Surrogate-model predictions

Compound	Method	Remark	Work of separation [J/m²]
hcp Lu(0001)/trigonal BaMg₂Bi₂(0001) stack	surrogate r²SCAN+rVV10	this method failed a lab check: work of separation	1.57
cubic LaZn(110)/monoclinic ZrS₃(001) stack	surrogate r²SCAN+rVV10	this method failed a lab check: work of separation	2.1
perovskite LaRhO₃(110)/wurtzite-derived Mg₂PN₃(100) stack	surrogate r²SCAN+rVV10	-	2.17
cubic LaRh₂(111)/tetragonal Hf₂Ge(112) stack	surrogate r²SCAN+rVV10	-	3.93
hexagonal Li₃P(10-10)/tetragonal FeGa₃(111) stack	surrogate r²SCAN+rVV10	-	1.22
Pnnm RuAs2(010) on R-3 Y6WO12(11-20)	surrogate r²SCAN+rVV10	-	1.11
cubic LuS(100)/cubic BaZrO₃(100) stack	surrogate r²SCAN+rVV10	this method failed a lab check: work of separation	1
fluorite-type HgF₂(100)/tetragonal K₂MgH₄(001) stack	surrogate r²SCAN+rVV10	-	0.91